Machine-learning estimates, not calculations

At the ML-DFT-HSE06 level, a vacancy–Fe defect pair (V(Al)–Fe(i)) in α-aluminium oxide shows a complex binding energy for (V(Al)-Fe(i))^{•} formed from V(Al)′ + Fe(i)^{••} (energy cost of separating the pair) of 4.61 eV.

According to ML-predicted DFT-HSE06, Hf on B's site next to P on N's site in h-BN (P63/mmc) has a complex binding energy for (Hf(B)-P(N))^{•} formed from Hf(B)^{•} + P(N)^{×} (energy cost of separating the pair) of 0.22 eV.

At the ML-estimated DFT-HSE06 level, a Ge–Be defect pair (Ge(Ga)–Be(i)) in β-gallia (C2/m) shows a complex binding energy for (Ge(Ga)-Be(i))^{•} formed from Ge(Ga)^{•} + Be(i)^{×} (energy cost of separating the pair) of 0.24 eV.

According to estimated DFT-HSE06, Fe on Ti's site next to interstitial Cr in tetragonal SrTiO3 (I4/mcm) has a complex binding energy for (Fe(Ti)-Cr(i))^{••••} formed from Fe(Ti)^{•} + Cr(i)^{•••} (energy cost of separating the pair) of 0.04 eV.